Estimates, from a fitted model

# ML-estimated band gap [eV]; ML-estimated rigidity [GPa]; ML-estimated total thermal conductivity [W/(m K)]
Ga1.91As0.0431P0.0108O3: 4.91 76 8.3
SbTeO2F5: 4.38 14.7 1.09
CeS3: 1.90 29.0 2.04
Mg2SiS4: 4.27 32.6 2.45
Ag2GeMgN4: 1.82 44.3 3.85
Ge0.85Si0.15: 0.86 54 14.3
Ga1.92Cu0.08O3 [C2/m]: 4.31 78 11.1
Cl10Cu3K4: 2.14 8.6 0.93
DySbPd: 0.20 46.1 2.37
V2ScCeO8: 2.10 46.2 3.68
Fe2LaBTe6: 0.37 20.8 0.92
RuCoMnO6 [P21212]: 0.49 84 6.8
NiAs4.2P0.8HO14: 4.22 39.6 3.22
P3Se2NO11: 4.60 21.8 2.09
BaCu0.08Ag1.92SiSe3S: 2.01 16.6 0.405
Ba3InCrS2.4Se3.6: 1.66 22.6 0.76